Values estimated by a neural network for materials that may not exist (not simulated directly)

Crystal & Space group & System & Functional & Phononic part of the thermal conductivity [W/(m·K)] \\
\hline
CaPt(GaO$_3$)$_2$ & R$\bar{3}$ & at 300 kelvin & ML-DFT-r2SCAN & 11 \\
cesium terbium mercury telluride CsTbHgTe$_3$ & Cmcm & at 300 kelvin & ML-r2SCAN+rVV10 & 0.8 \\
K$_3$ScInSb$_3$Te$_{12}$ & P1 & at 300 kelvin & ML-r2SCAN+rVV10 & 0.4 \\
Ca4GeSi & R-3m & at 300 K & ML-DFT-r2SCAN & 5 \\
HfSiSe$_4$ & Fdd2 & at 300 kelvin & ML-r2SCAN+rVV10 & 2.0 \\
manganese bismuth sulfide MnBi$_2$S$_4$ & Pnnm & at 300 kelvin & ML-r2SCAN+rVV10 & 1.3 \\
barium calcium magnesium arsenide BaCaMgAs$_2$ & Cmc2$_1$ & at 300 kelvin & ML-r2SCAN+rVV10 & 2.6 \\
Mn$_3$Tl$_2$AgTe$_3$O$_{18}$ & P$\bar{4}$3n & at 300 kelvin & ML-DFT-r2SCAN & 2.8 \\
barium peroxide & C2/c & at 300 kelvin & ML-DFT-r2SCAN & 2.6 \\
GaSiSe$_3$ & P$\bar{3}$1m & at 300 kelvin & ML-r2SCAN+rVV10 & 2.4 \\
lanthanum zinc hafnium oxide La$_2$ZnHfO$_6$ & P2$_1$/c & at 300 kelvin & ML-DFT-r2SCAN & 3.1 \\
La$_{12}$BeSi$_{12}$O$_{40}$ & P$\bar{1}$ & at 300 kelvin & ML-DFT-r2SCAN & 2.3 \\